Estimates for ideal, clean interfaces

| Formula | Functional | Remark | Work of separation [J/m²] |
|---|---|---|---|
| VIr₃(100) (Pm-3m) grown on PtSe₂(0001) (P-3m1) | ML-predicted r2SCAN+rVV10 | - | 2.33 |
| Fd-3m LaRu2(100) on Pmc21 AlInN2(010) [wurtzite (10-10)] | ML-predicted r2SCAN+rVV10 | this method failed a lab check: work of separation | 2.86 |
| Cu₃Au(110) (Pm-3m) grown on HfRu(110) (Pm-3m) | ML-predicted r2SCAN+rVV10 | - | 3.75 |
| Pm-3m HfRu(100) on P-3m1 TiTe2(0001) | ML-predicted r2SCAN+rVV10 | - | 2.26 |
| Fm-3m NaI(110) on Fddd Sc2S3(001) | ML-predicted r2SCAN+rVV10 | - | 0.47 |
| CaSnO₃(001) (Pnma) grown on Si₃N₄(10-10) (P31c) | ML-predicted r2SCAN+rVV10 | - | 3.03 |
| Ta(110) (Im-3m) grown on NiAl(111) (Pm-3m) | ML-predicted r2SCAN+rVV10 | - | 4.28 |
| Ti₉Se₂(100) (Pbam) grown on Ir(111) (Fm-3m) | ML-predicted r2SCAN+rVV10 | - | 5.63 |
| YB₂(10-11) (P6/mmm) grown on CoGa(110) (Pm-3m) | ML-predicted r2SCAN+rVV10 | - | 2.58 |
| IrGe(001) (Pnma) grown on Sn(110) (I4₁/amd) | ML-predicted r2SCAN+rVV10 | - | 1.84 |
| Cu₁₅Si₄(100) (I-43d) grown on LaSb(100) (Fm-3m) | ML-predicted r2SCAN+rVV10 | - | 1.67 |
| MnAl(001) (P4/mmm) grown on Sr₂Sn(001) (Pnma) | ML-predicted r2SCAN+rVV10 | this method failed a lab check: work of separation | 1.39 |
| ZnSe₂(100) (Pa-3) grown on Bi₂OS₂(001) (P4/nmm) | ML-predicted r2SCAN+rVV10 | - | 0.33 |
| V-terminated V₃Si(111)/In(101) interface | ML-predicted r2SCAN+rVV10 | this method has passed no lab check, and failed one on pairs that react | 2.89 |
| Be₂C(111) (Fm-3m) grown on Rb₂PtS₂(013) (Immm) | ML-predicted r2SCAN+rVV10 | - | 0.62 |
| PbF₂(111) (Fm-3m) grown on V₂MoO₈(010) (Cmm2) | ML-predicted r2SCAN+rVV10 | - | 0.86 |